{"compound": "Np2SBr8", "space_group": "P4/nmm", "method": "ML-r2SCAN+rVV10", "predicted bandgap [eV]": 0.8}
{"compound": "amorphous HfO₂/crystalline MoWN₂ interface, interfacial oxygen 4.5 nm⁻²", "method": "ML-r2SCAN", "remark": "a learned potential made the glass", "unrelaxed work of adhesion [J/m²]": 3.9}
{"compound": "C8H12O4", "space_group": "P-1", "method": "ML-r2SCAN+rVV10", "conduction-band effective mass [m_0]": 3}
{"compound": "(511)-oriented C1 Co2 La6 surface", "space_group": "C2/m, #12", "method": "ML-r2SCAN", "work function Φ [eV]": 2.7}